Surrogate-model predictions

[surrogate r2SCAN+rVV10] Ru(101̄0) [P6₃/mmc]/CaNb₂O₄(010) [Pbcm] interface (remark: this method failed a lab check: work of separation): work per unit area to separate the interface into two free surfaces = 1.58 J/m²
[surrogate r2SCAN+rVV10] AlB₂(101̄1) [P6/mmm]/NdSe(100) [Fm3̄m] interface: work per unit area to separate the interface into two free surfaces = 1.86 J/m²
[surrogate r2SCAN+rVV10] P6/mmm ThNi2(10-10) on P-3m1 Sc2C(01-11): work per unit area to separate the interface into two free surfaces = 3.43 J/m²
[surrogate r2SCAN+rVV10] YAg(110) [Pm3̄m]/CuAu(001) [P4/mmm] interface: work per unit area to separate the interface into two free surfaces = 3.06 J/m²